# A fitted model's guesses for known or invented materials (not simulated directly)

ML-DFT (r2SCAN) run on orthorhombic K2BSeO4F3 in Pbcm finished: r2SCAN gap without the coupling = 5.0 eV